ML-r2SCAN+rVV10 with HSE06 band edges predicts that the TiSi (210)/LiAlSi (110) interface (remark: this method failed a lab check) has an n-SBH of 0.09 eV.
ML-r2SCAN+rVV10 with HSE06 band edges gives Cmcm Nb2B3(010) on P21/c ZnAs2(100) (remark: this method failed a lab check) an n-SBH of 0.49 eV.
ML-r2SCAN+rVV10 with HSE06 band edges gives the CaAg (001)/MgWO4 (010) interface (remark: this method failed a lab check) an n-SBH of 0.34 eV.
ML-r2SCAN+rVV10 with HSE06 band edges predicts that the Ti2GaC (0001)/Bi2Se3 (0001) interface (remark: this method failed a lab check) has an n-SBH of -0.60 eV.